Estimates for ideal, clean interfaces

Formula	Theory	Remark	Work of interfacial separation [J m⁻²]
film of Nb3Si2(110) [P4/mbm] on LaSn3(110) [Pm-3m]	ML-r2SCAN+rVV10	-	2.96
film of YbPd(110) [Pm-3m] on CdBr2(0001) [P63mc] [4H polytype]	ML-r2SCAN+rVV10	this method failed a lab check: work of separation	0.64
P6/mmm NdGa2(10-11) on Im-3m Na(110)	ML-r2SCAN+rVV10	-	1.11
film of Rh(111) [Fm-3m] on La(100) [Fm-3m]	ML-r2SCAN+rVV10	-	4.13